{"compound": "Ge(SeO4)2", "space_group": "C2/c", "system": "(31-4) surface, from the bulk band edges", "method": "ML-r2SCAN+U", "ionization potential (IP) [eV]": 9.6}
{"compound": "Ba3 N2 Ni1 O1", "space_group": "P4/mmm, tetragonal", "system": "(104) face, from the bulk band edges", "method": "ML-r2SCAN", "ionization potential (IP) [eV]": 2.5}
{"compound": "B6 Ca4 O13", "space_group": "I-43m, cubic", "system": "(111) face, from the bulk band edges", "method": "ML-HSE06", "ionization potential (IP) [eV]": 7.0}
{"compound": "H6 Pt1 Ra2", "space_group": "Cmce, orthorhombic", "system": "(201) face, from the bulk band edges", "method": "ML-HSE06", "ionization potential (IP) [eV]": 4.8}
{"compound": "SbTaO4", "space_group": "P21/m", "system": "(10-1) surface, from the bulk band edges", "method": "ML-r2SCAN+rVV10", "ionization potential (IP) [eV]": 6.3}
{"compound": "cerium(III) vanadium(III) oxide (CeVO3)", "space_group": "P21/c, monoclinic", "system": "(100) face, from the bulk band edges", "method": "ML-r2SCAN", "ionization potential (IP) [eV]": 3.1}
{"compound": "Co3 Se4 V1", "space_group": "R3m, rhombohedral", "system": "(0001) face, from the bulk band edges", "method": "ML-r2SCAN", "ionization potential (IP) [eV]": 5.2}
{"compound": "O8 Si1 Sn6", "space_group": "F-43m, cubic", "system": "(111) face, from the bulk band edges", "method": "ML-HSE06", "ionization potential (IP) [eV]": 5.3}
{"compound": "TlEuMo2O8", "space_group": "Pbcn", "system": "(001) surface, from the bulk band edges", "method": "ML-HSE06", "ionization potential (IP) [eV]": 8.0}
{"compound": "Ag1 Na2 Pa1 S4", "space_group": "P2/m, monoclinic", "system": "(100) face, from the bulk band edges", "method": "ML-HSE06", "ionization potential (IP) [eV]": 4.9}
{"compound": "Al1 Ni1 O7 Y3", "space_group": "P63, hexagonal", "system": "(11-22) face, from the bulk band edges", "method": "ML-r2SCAN+U+rVV10", "ionization potential (IP) [eV]": 5.9}
{"compound": "calcium tungstate (CaWO4)", "space_group": "I41/amd, tetragonal", "system": "(101) face, from the bulk band edges", "method": "ML-HSE06", "ionization potential (IP) [eV]": 7.3}
{"compound": "weberite-type La3NbO7", "space_group": "Pnma, orthorhombic", "system": "(010) face, from the bulk band edges", "method": "ML-HSE06", "ionization potential (IP) [eV]": 4.4}
{"compound": "iron diselenide (FeSe2)", "space_group": "Pa-3, cubic", "system": "(210) face, from the bulk band edges", "method": "ML-HSE06", "ionization potential (IP) [eV]": 6.1}
{"compound": "Mg5MnO6", "space_group": "C2/m", "system": "(100) surface, from the bulk band edges", "method": "ML-HSE06", "ionization potential (IP) [eV]": 4.4}
{"compound": "HfTi2O6", "space_group": "R-3m", "system": "(01-18) surface, from the bulk band edges", "method": "ML-HSE06", "ionization potential (IP) [eV]": 8.0}
{"compound": "AgHfO(AsO4)", "space_group": "C2/c", "system": "(110) surface, from the bulk band edges", "method": "ML-HSE06", "ionization potential (IP) [eV]": 7.8}
{"compound": "K3Ce3PaS8", "space_group": "R-3m", "system": "(10-11) surface, from the bulk band edges", "method": "ML-r2SCAN+rVV10", "ionization potential (IP) [eV]": 3.1}
{"compound": "N1 O2 S4 Sc5", "space_group": "C2/m, monoclinic", "system": "(010) face, from the bulk band edges", "method": "ML-r2SCAN", "ionization potential (IP) [eV]": 5.1}
{"compound": "Cu2 O7 Ta2", "space_group": "P63/mmc, hexagonal", "system": "(10-10) face, from the bulk band edges", "method": "ML-r2SCAN", "ionization potential (IP) [eV]": 6.5}
{"compound": "Ba2 Fe1 In1 O5", "space_group": "Cmc21, orthorhombic", "system": "(100) face, from the bulk band edges", "method": "ML-r2SCAN+U", "ionization potential (IP) [eV]": 4.5}
{"compound": "ordered MgSe0.75S0.25", "space_group": "Pm-3m, cubic", "system": "(100) face, from the bulk band edges", "method": "ML-r2SCAN+rVV10", "ionization potential (IP) [eV]": 5.3}
{"compound": "F9 O3 V4", "space_group": "P-3, trigonal", "system": "(0001) face, from the bulk band edges", "method": "ML-HSE06", "ionization potential (IP) [eV]": 8.4}
{"compound": "barium pyrovanadate (Ba2V2O7)", "space_group": "P-1, triclinic", "system": "(001) face, from the bulk band edges", "method": "ML-r2SCAN+U", "ionization potential (IP) [eV]": 6.6}